Estimated by a model fitted to DFT

With estimated r²SCAN, we obtain for the N–vacancy pair moving on the Si sublattice in carborundum (SiC) [F-43m] (3C, q=0) a migration barrier of 6.26 eV.
With estimated r²SCAN, we obtain for Ga migration by the vacancy mechanism in ZrO2 [P42/nmc] (tetragonal, on Zr's site, paired with a vacancy of Zr, charge -5) a migration barrier of 2.5 eV.